# ML estimates for possibly hypothetical materials

InN(10-10) with an Ag(111) overlayer was studied in ML-r²SCAN+rVV10 (remark: this method failed a lab check), where its work of separation equals 1.65 J m⁻².

BaPdS2(010) with a cubic La2O3(110) overlayer was studied in ML-r²SCAN+rVV10 (remark: this method failed a lab check), where its work of separation equals 0.84 J m⁻².

SrGa4(101) with a Ru2Si(100) overlayer was studied in ML-r²SCAN+rVV10 (remark: this method failed a lab check), where its work of separation equals 3.73 J m⁻².

Im-3m Fe(110) on F-43m InP(111)B was studied in ML-r²SCAN+rVV10 (remark: this method failed a lab check), where its work of separation equals 2.97 J m⁻².

Pm-3m NbIr3(100) on Pm-3m CoGa(110) was studied in ML-r²SCAN+rVV10 (remark: this method failed a lab check), where its work of separation equals 4.71 J m⁻².

Pd4S(100) with a LiI(100) overlayer was studied in ML-r²SCAN+rVV10 (remark: this method failed a lab check), where its work of separation equals 1.39 J m⁻².

Within ML-r²SCAN+rVV10, Ag5SbS4(010) with an ε-GaSe(0001) overlayer (remark: this method failed a lab check) is found to have a work of separation of 0.20 J m⁻².

Within ML-r²SCAN+rVV10, P6/mmm NbB2(10-11) on P42/mnm RuO2(100) (remark: this method failed a lab check) is found to have a work of separation of 3.00 J m⁻².

Within ML-r²SCAN+rVV10, YF3(111) with an YAg(111) overlayer (remark: this method failed a lab check) is found to have a work of separation of 1.27 J m⁻².

Within ML-r²SCAN+rVV10, CaF2(111) with a cubic CdSe(110) overlayer (remark: this method failed a lab check) is found to have a work of separation of 0.30 J m⁻².

Na2Te(111) with a NaBr(110) overlayer was studied in ML-r²SCAN+rVV10 (remark: this method failed a lab check), where its work of separation equals 0.33 J m⁻².

Within ML-r²SCAN+rVV10, P6/mmm TaB2(10-12) on P63/mmc YCuO2(11-20) (remark: this method failed a lab check) is found to have a work of separation of 2.31 J m⁻².

Within ML-r²SCAN+rVV10, SiC(110) (F-43m) with a WN(10-10) overlayer (remark: this method failed a lab check) is found to have a work of separation of 2.26 J m⁻².

Within ML-r²SCAN+rVV10, CuAlTe2(110) with a NaF(100) overlayer (remark: this method failed a lab check) is found to have a work of separation of 0.33 J m⁻².

Tc(10-10) with a ZrSi2(010) overlayer was studied in ML-r²SCAN+rVV10 (remark: this method failed a lab check), where its work of separation equals 4.91 J m⁻².

Within ML-r²SCAN+rVV10, BaCl2(001) with a hexagonal CdSe(0001)A overlayer (remark: this method failed a lab check) is found to have a work of separation of 0.48 J m⁻².